Approximate values from a learned model for possibly hypothetical materials.

β-Al0.5In0.5GaO3–β-Al1.5In0.25Ga0.25O3 heterointerface grown on β-In0.5Ga1.5O3(010) by an ML model of a dielectric-dependent hybrid + spin-orbit coupling (remark: this method failed a lab check) -> VBO (β-Al0.5In0.5GaO3 relative to β-Al1.5In0.25Ga0.25O3) 0.3 eV
β-Al0.25Ga1.75O3/β-Ga2O3 on β-Al1.5Ga0.5O3(−201) by an ML model of a dielectric-dependent hybrid + spin-orbit coupling (remark: this method failed a lab check) -> VBO (β-Al0.25Ga1.75O3 relative to β-Ga2O3) 0.0 eV
β-(Al0.75Ga0.25)2O3–β-(In0.125Ga0.875)2O3 heterointerface grown on β-AlGaO3(−201) by an ML model of a dielectric-dependent hybrid + spin-orbit coupling (remark: this method failed a lab check) -> VBO (β-Al1.5Ga0.5O3 relative to β-In0.25Ga1.75O3) -0.6 eV
La0.5Bi0.5Al0.75Sc0.25O3–K0.5Na0.5SbO3 heterointerface grown on NdGaO3(001) by an ML model of a dielectric-dependent hybrid + spin-orbit coupling (remark: this method failed a lab check) -> VBO (La0.5Bi0.5Al0.75Sc0.25O3 relative to K0.5Na0.5SbO3) 1.2 eV
LaGaO3/BaSn0.75Ge0.25O3 on KSbO3(001) by an ML model of a dielectric-dependent hybrid + spin-orbit coupling (remark: this method failed a lab check) -> VBO (LaGaO3 relative to BaSn0.75Ge0.25O3) 0.3 eV
SrZr0.75Sn0.25O3/BiScO3 on AgTaO3(001) by an ML model of a dielectric-dependent hybrid + spin-orbit coupling (remark: this method failed a lab check) -> VBO (SrZr0.75Sn0.25O3 relative to BiScO3) -1.5 eV
β-AlGaO3/β-Al0.25In0.5Ga1.25O3 on β-AlGaO3(−201) by an ML model of a dielectric-dependent hybrid + spin-orbit coupling (remark: this method failed a lab check) -> VBO (β-AlGaO3 relative to β-Al0.25In0.5Ga1.25O3) -0.6 eV
Y0.5Bi0.5GaO3/KTa0.75Sb0.25O3 on SrZr0.5Ti0.5O3(001) by an ML model of a dielectric-dependent hybrid + spin-orbit coupling (remark: this method failed a lab check) -> VBO (Y0.5Bi0.5GaO3 relative to KTa0.75Sb0.25O3) 1.0 eV